Cs₂AlCdGa₂BiTe₅ (P2₁/m, monoclinic) by ML-r²SCAN -> predicted VBM–CBM gap 1.13 eV